ML-r2SCAN gives Nb3Pd/ZrO2 (remark: a learned potential made the glass) an unrelaxed work of separation of 2.9 J/m2.

ML-r2SCAN gives the CdZnTe2(110)–La3In interface an interface energy E_int of -2.1 J/m2.

ML-r²SCAN+rVV10 predicts that Cd5Te4S (P3m1, no. 156) has a ΔEf of -0.5 eV per atom.

ML-HSE06 gives In_Be in Hg2BeTe3 (Cmc21, no. 36) (remark: further charges may be stable) a donor level (0/+) above Ev of 1.2 eV.